Estimated by a model fitted to DFT

surrogate r2SCAN+rVV10 predicts that Cmcm Hf3AlN(010) on Fdd2 Y3Ge5(010) has a W$_{sep}$ of 2.92 J/m².
surrogate r2SCAN+rVV10 predicts that tetragonal FePt(100)/cubic RbCl(110) (remark: this method failed a lab check: work of separation) has a W$_{sep}$ of 0.67 J/m².
surrogate r2SCAN+rVV10 gives orthorhombic W$_2$C(010)/oP$_{10}$-CrB$_4$(100) a W$_{sep}$ of 5.45 J/m².
surrogate r2SCAN+rVV10 predicts that orthorhombic Pd$_3$S(001)/β-BeO$_2$H$_2$(001) (remark: this method failed a lab check: work of separation) has a W$_{sep}$ of 0.65 J/m².
surrogate r2SCAN+rVV10 gives rhombohedral GaF$_3$(01$\bar{1}$2)/HfO$_2$(001) [Pbca] a W$_{sep}$ of 1.03 J/m².
surrogate r2SCAN+rVV10 gives cubic TaIr$_3$(100)/hexagonal Sc$_5$Si$_3$(10$\bar{1}$0) a W$_{sep}$ of 5.2 J/m².
surrogate r2SCAN+rVV10 gives tetragonal ZnGeP$_2$(101)/orthorhombic TlI(010) a W$_{sep}$ of 0.35 J/m².
surrogate r2SCAN+rVV10 predicts that rhombohedral LaCuO$_3$(10$\bar{1}$4)/cubic ScPtSb(110) (remark: this method failed a lab check: work of separation) has a W$_{sep}$ of 3 J/m².
surrogate r2SCAN+rVV10 gives orthorhombic Cu$_2$SnTe$_3$(101)/trigonal CaMg$_2$As$_2$(0001) (remark: this method failed a lab check: work of separation) a W$_{sep}$ of 0.94 J/m².
surrogate r2SCAN+rVV10 gives fcc Ag(100)/cubic SrHg(111) a W$_{sep}$ of 1.58 J/m².
surrogate r2SCAN+rVV10 gives Na(110) deposited on ζ-Fe2N-structured V$_2$C(111) (remark: this method has passed no lab check, and failed one on pairs that react) a W$_{sep}$ of 1.23 J/m².
surrogate r2SCAN+rVV10 predicts that cubic CoGa(111)/hexagonal Ho(0001) has a W$_{sep}$ of 4.1 J/m².
surrogate r2SCAN+rVV10 gives Ir(001) deposited on rock salt-structured ZrC(110) (remark: this method has passed no lab check, and failed one on pairs that react) a W$_{sep}$ of 5.42 J/m².
surrogate r2SCAN+rVV10 predicts that TiAl(101) deposited on zircon-structured ScPO$_4$(100) (remark: this method failed a lab check: a work of adhesion's change between two substrates) has a W$_{sep}$ of 0.88 J/m².
surrogate r2SCAN+rVV10 predicts that delafossite PtCoO$_2$(01$\bar{1}$2)/cubic ThN(111) has a W$_{sep}$ of 4.55 J/m².
surrogate r2SCAN+rVV10 gives cubic TiRu(100)/trigonal BaMg$_2$As$_2$(0001) (remark: this method failed a lab check: work of separation) a W$_{sep}$ of 2.33 J/m².